# Machine-learning estimates for real and hypothetical materials

When SeOI2 [P21/c] is calculated with ML-r²SCAN+rVV10 shifted to the HSE06 gap, the birefringence Δn at 589 nm is 0.7.